Every entry in this file is a machine-learned estimate of what the listed functional would return, not a calculated or measured result. Some random noise has been added.

The relaxed separation work (lower of the values for leaving the impurity on the film or on the substrate) obtained with ML-estimated DFT (r2SCAN) for the Ca(111)/C-ended WC(0001) stack with F at a dose of 5.3e14 cm^-2 between the layers (remark: not checked against measurements) is 4.2 J m⁻².
What does ML-estimated DFT (r2SCAN) give for the interfacial segregation energy of substitutional Bi on the Si site at the interface of Sn on Si(111) (remark: an idealized interface)? -1.62 eV.
For an extra Cl atom between lattice sites at the junction of PdGa and Si(111) (remark: an idealized interface), we find the ML-estimated DFT (r2SCAN) bulk-to-interface segregation energy to be -3.0 eV.
For the vacancy-Re pair ($\mathrm{v_{O}}$–$\mathrm{Re_{Al}}$) in rhombohedral perovskite lanthanum aluminate, the binding energy (positive if they attract) (between neutral defects) expected from ML-estimated hybrid DFT (HSE06) is about 0.9 eV.
The short answer is that the ML-estimated hybrid DFT (HSE06) pairing energy (neutral pair from neutral constituents, positive if bound) for Au on Ti's site next to P on O's site in anatase TiO2 (I41/amd) is 2.3 eV.
Applied to an overlayer of Ni(111) on MgGa2O4(001) with Cl at a dose of 1.2e15 cm^-2 at the buried interface (remark: this method failed a lab check: a work of adhesion's change between two substrates), ML-estimated r²SCAN+rVV10 gives the relaxed film-substrate work of separation as 0.36 J m⁻².
For a system consisting of a Ni-vacancy complex (Ni$_\text{Si}$–V$_\text{Si}$) in elemental silicon-I, the ML-estimated hybrid DFT (HSE06) pair binding energy (energy released on pairing) for neutral defects is about 1.9 eV.
Our ML-estimated hybrid DFT (HSE06) estimate of the binding energy (energy released on pairing) for neutral pair from neutral constituents for Al on Hf's site next to Re on Zr's site in HfZrO4 (Pc, an ordered alloy) is 1.49 eV.
The entry for an interface holding S impurities at 6.2e14 cm⁻² between V(110) and rutile-type TiO2(100) (remark: this method failed a lab check: a work of adhesion's change between two substrates) records the ML-estimated r²SCAN+rVV10 work of separation (relaxed, with the impurity staying on whichever surface gives the lower energy) as 0.8 J m⁻².
ML-estimated hybrid DFT (HSE06) puts the binding energy (positive if they attract) (between neutral defects) for the manganese–nitrogen complex (Mnᵢ–N_O) in quartz-type germanium oxide at 4.5 eV.
System: P occupying one Si site located at the SiGe(100)/TaC boundary (remark: an idealized interface); functional: ML-estimated DFT (r2SCAN); segregation energy (negative when the best interface site is more stable than a site inside the semiconductor): -1.75 eV.
